crystal  space group  theory  formation energy [eV per atom]
Al10V2Co3Si3Ni14  P42/n  ML-DFT-r2SCAN  -0.52
ZnCu2SiTeSe3  P1  ML-r2SCAN+rVV10  -0.40